Estimates, from a fitted model

ML-estimated a-axis length [angstroms]
CeRh4B4 (P42/n) is 7.1
Ti2EuIn (Fm-3m) is 6.7
CeCu2Sn2 (I4/mmm) is 4.39
YCo2B2C (I4/mmm) is 3.56
BaY0.21La0.79Mn2O5 (P4/nmm) is 4.56
TbCdAsO (P4/nmm) is 4.07
Rb0.2K0.8NbF6 (R-3) is 7.9
YbAl8Si1.1Au3.9 (P4/mmm) is 5.08
Ba0.92Fe3.88Ru0.12Sb12.04 (Im-3) is 9.6
Pr3GaN (Pm-3m) is 4.91
NaZrF6 (Fm-3m) is 8.8
Dy3ZnGaS7 (P63) is 9.4
LaGaAu (P63/mmc) is 5.20
DyCuBi (F-43m) is 5.27
CaScSnAs3O12 (R-3) is 8.7
Sr0.74Y0.24F2.26 (Fm-3m) is 7.4